Machine-learning estimates, not calculations

CdTe, interstitial Br atom in the +1 charge state, zinc-blende
functional: estimated r2SCAN
migration energy: 0.61 eV

wurtzite GaN, Na_Ga-V_Ga complex
functional: ML-estimated HSE06
remark: shallow levels aren't counted
transition level above valence band (-2/-4): 2.53 eV

zinc-blende GaAs, P_As + V_As complex, q = -3
functional: ML-predicted r2SCAN
migration barrier: 2.74 eV

B1 MgO, Fe replacing a Mg atom paired with Zn in place of one Mg atom
functional: ML-predicted HSE06
complex binding energy, Fe_Mg(+1) + Zn_Mg(+1) → Fe_Mg–Zn_Mg(+2): -0.11 eV

quartz-type GeO2, Sn substituting for Ge beside S at an O site
functional: ML-estimated HSE06
remark: shallow levels aren't counted
transition level above valence band (+2/+1): 1.35 eV

bixbyite Sc2O3, Hf_Sc-S_O complex
functional: ML-estimated HSE06
binding energy when E_F lies at the conduction band's bottom: 0.54 eV

TaC, In_C-V_C pair, rock-salt
functional: estimated r2SCAN
hopping barrier for long-range diffusion: 4.69 eV

Ge, vacancy-mediated Sb_Ge (V_Ge partner) with charge +1, diamond-cubic
functional: ML-estimated r2SCAN
kinetic barrier to long-range diffusion: 0.96 eV

Y2O3 (Ia-3), vanadium migration by the interstitial mechanism, bixbyite, charge +1
functional: ML-estimated r²SCAN
migration barrier: 1.64 eV

α-quartz SiO2, single C interstitial adjacent to an extra K atom between lattice sites
functional: ML-HSE06
remark: shallow levels aren't counted
transition level above valence band (0/-1): 4.43 eV

alpha-Al2O3 (R-3c), complex of Li in place of one Al atom and Sn substituting for Al
functional: estimated HSE06
binding energy when E_F lies at the conduction band's bottom: -0.57 eV

HfSiO4 (I41/amd), Y_Si-Ni_i pair
functional: estimated HSE06
binding energy (positive if they attract) (Fermi level at mid-gap): 0.8 eV

fluorite CaF2, Si_Ca-Ni_i complex
functional: estimated HSE06
energy released by the reaction Si_Ca(0) + Ni_i(0) → Si_Ca–Ni_i(0): 1.54 eV

hexagonal La2O3, complex of P substituting for O and W in place of one La atom
functional: ML-HSE06
remark: shallow levels aren't counted
+1/0 ionization level above the VBM: 3.25 eV

C (Fd-3m), As interstitial carrying total charge +1, diamond-cubic
functional: ML-estimated r2SCAN
migration barrier: 4.5 eV

bulk 2H-MoS2, As substituting for S adjacent to Ga occupying one Mo site
functional: ML-estimated HSE06
charge-neutral pair binding energy: 0.85 eV

wurtzite AlN, Ag on Al's site next to Re on Al's site
functional: ML-predicted HSE06
binding energy (positive if they attract) (Ag_Al(-2) + Re_Al(-1) → Ag_Al–Re_Al(-3)): -0.67 eV

silicon, nearest-neighbor pair of an extra, interstitial silicon atom and carbon on the silicon site
functional: ML-estimated HSE06
binding energy (attraction positive) for C_Si(0) + Si_i(0) → C_Si–Si_i(0): 1.39 eV

SiGe, ordered as zinc blende (the real alloy is random), complex of a C atom occupying a Si site and N at a Si site
functional: surrogate HSE06
binding energy associated with C_Si(0) + N_Si(-1) → C_Si–N_Si(-1): 0.18 eV

monoclinic ZrO2, Sn at a site normally held by Zr as a nearest neighbour of the Sc-on-Zr substitution
functional: ML-HSE06
reaction energy gain for Sc_Zr(-1) + Sn_Zr(-2) → Sc_Zr–Sn_Zr(-3): -0.22 eV

wurtzite ZnO (P63mc), complex of the O_Zn substitutional defect and an interstitial Cl atom at nearest-neighbour separation
functional: surrogate HSE06
Fermi-level-dependent binding energy at mid-gap: 1.65 eV

Hf0.5Zr0.5O2 in hafnia's polar orthorhombic form, with Hf and Zr in alternate (001) planes, complex of an Y atom occupying a Zr site and a Zr vacancy
functional: ML-estimated HSE06
association energy for Y_Zr(-1) + v_Zr(0) → Y_Zr–v_Zr(-1): 0.38 eV

orthorhombic Si2N2O, Zn_Si-V_Si complex
functional: ML-estimated HSE06
remark: shallow levels aren't counted
transition level above valence band (0/-1): 1.73 eV

rutile TiO2, Se on O's site next to interstitial H
functional: estimated HSE06
remark: shallow levels aren't counted
charge transition level (+6/+5) below the conduction band minimum: 3.13 eV